Properties predicted by machine learning (not calculations):

Task: estimate the ML-r²SCAN result for CaCrO4 in I41/a.
Answer: Tr(κL)/3 of the isotopically pure material at 300 K (BTE, r2SCAN functional) 3.5 W/m·K